ML estimates for real and hypothetical materials:

Crystal	Functional	Remark	Ev(film) - Ev(substrate) [eV]
CdTe(100) (F-43m) on SrS2(001) (I4/mcm)	ML-r2SCAN+rVV10 with HSE06 band edges	-	-0.2
Ba3Nb2O8(01-12) (R-3m) on Na2O(111) (Fm-3m), fit 3	ML-r2SCAN+rVV10 with HSE06 band edges	-	-2.4
Th3P4(100) (I-43d) on Si(100) (Fd-3m), fit 2	ML-r2SCAN+rVV10 with HSE06 band edges	-	0.0
YPO4(110) (I4_1/amd) on BaAgSb(11-20) (P6_3/mmc)	ML-r2SCAN+rVV10 with HSE06 band edges	-	-5.2
ZnAl2S4(110) (Fd-3m) on RbN3(101) (I4/mcm)	ML-r2SCAN+rVV10 with HSE06 band edges	-	0.2
LuNbO4(010) (C2/c) on Bi2MoO6(110) (Pca2_1)	ML-r2SCAN+rVV10 with HSE06 band edges	-	-1.0
Fm-3m Mg2Si(110) on F-43m AlSb(100)	ML-r2SCAN+rVV10 with HSE06 band edges	-	0.2
MgSiAs2(100) (I-42d) on InAlO3(110) (Pnma)	ML-r2SCAN+rVV10 with HSE06 band edges	-	3.2
Sb2S3(100) (Pnma) on CaS(100) (Fm-3m), fit 2	ML-r2SCAN+rVV10 with HSE06 band edges	-	-0.1
BaAl2O4(10-10) (P6_322) on CaSe(100) (Fm-3m)	ML-r2SCAN+rVV10 with HSE06 band edges	-	-2.6
KPrS2(10-14) (R-3m) on Cu2CdSiTe4(001) (I-42m)	ML-r2SCAN+rVV10 with HSE06 band edges	4f levels left out	-1.5
ZnGeP2(100) (I-42d) on Cu3PSe4(010) (Pmn2_1)	ML-r2SCAN+rVV10 with HSE06 band edges	-	-0.2
Bi2Te3(0001) (R-3m) on GeS(001) (Pnma)	ML-r2SCAN+rVV10 with HSE06 band edges	-	-0.4
La2O2S(01-11) (P-3m1) on InPO4(112) (Cmcm), fit 2	ML-r2SCAN+rVV10 with HSE06 band edges	-	1.8
P63/mmc CaIn2P2(0001) on I4/mmm Ca4Bi2O(001)	ML-r2SCAN+rVV10 with HSE06 band edges	-	0.2
PrBr3(10-10) (P6_3/m) on Rb2CaH4(001) (I4/mmm), fit 2	ML-r2SCAN+rVV10 with HSE06 band edges	4f levels left out	-2.7
Cs2ZrCl6(110) (Fm-3m) on LiCl(100) (Fm-3m)	ML-r2SCAN+rVV10 with HSE06 band edges	-	-0.3
MgO2H2(0001) (P-3m1) on SiO2(101) (P4_12_12)	ML-r2SCAN+rVV10 with HSE06 band edges	-	2.5
Ga2O3(01-12) (R-3c) on SnNb2O6(100) (C2/c)	ML-r2SCAN+rVV10 with HSE06 band edges	-	-2.2
F-43m AlP(111)A on P21 Te2O5(001), fit 2	ML-r2SCAN+rVV10 with HSE06 band edges	-	1.7
AlSb(110) (F-43m) on AcOCl(001) (P4/nmm), fit 2	ML-r2SCAN+rVV10 with HSE06 band edges	-	3.0
P21/m TiS3(001) on P4/nmm Bi2OS2(001)	ML-r2SCAN+rVV10 with HSE06 band edges	-	-0.4
BeTe(110) (F-43m) on LaOBr(001) (P4/nmm)	ML-r2SCAN+rVV10 with HSE06 band edges	-	2.2
Ba2PCl(10-14) (R-3m) on PbSe(110) (Fm-3m)	ML-r2SCAN+rVV10 with HSE06 band edges	-	-0.3
Ba2NF(0001) (R-3m) on Ta3N5(023) (Cmcm)	ML-r2SCAN+rVV10 with HSE06 band edges	-	1.3
BaCu2S2(100) (Pnma) on Ag2BaSnS4(010) (I222)	ML-r2SCAN+rVV10 with HSE06 band edges	-	-0.2
R-3 CaSnO3(01-12) on Fm-3m NaBr(110)	ML-r2SCAN+rVV10 with HSE06 band edges	-	-0.4
P-4m2 AlGaAs2(001) [zincblende (100)] on Pm-3m CsCl(110), fit 2	ML-r2SCAN+rVV10 with HSE06 band edges	-	3.0
Fd-3m ZnGa2O4(100) on I4/mmm Ba2PbO4(001)	ML-r2SCAN+rVV10 with HSE06 band edges	-	-1.5
ScAlN2(100) (Pmc2_1) [wurtzite (11-20)] on Ba3Nb2O8(01-12) (R-3m)	ML-r2SCAN+rVV10 with HSE06 band edges	-	2.5
P63/mmc InGaO3(10-12) on Fd-3m La2Hf2O7(110)	ML-r2SCAN+rVV10 with HSE06 band edges	-	-0.9
KF(100) (Fm-3m) on CaMg2As2(0001) (P-3m1)	ML-r2SCAN+rVV10 with HSE06 band edges	-	-6.4